At the ML-r2SCAN level, BaNiBi3 (P4/mmm) (remark: without LO-TO splitting) shows a top zone-centre optical mode of 171 cm^-1.

At the ML-r²SCAN with HSE06 band edges level, the interface between ZrTe<sub>3</sub> and Si (110), with interfacial Pd (remark: this method failed a lab check) shows a φ<sub>Bn</sub> of 0.55 eV.